Surrogate-model predictions for materials that may not exist (not calculations):

amorphous Al47Zn33Sb20 oxide
functional: ML-r²SCAN+rVV10
remark: a learned potential made the glass
density ρ: 4.67 g/cm^3

amorphous 62Al2O3-38Nb2O5 (mol%)
functional: ML-r²SCAN+rVV10
remark: a learned potential made the glass
density ρ: 3.93 g/cm^3

a-Ge38Se47Si15
functional: ML-r²SCAN+rVV10
remark: a learned potential made the glass
density ρ: 4.31 g/cm^3

a-Si0.93Mg0.07O1.577N0.236
functional: ML-r²SCAN+rVV10
remark: a learned potential made the glass
density ρ: 2.40 g/cm^3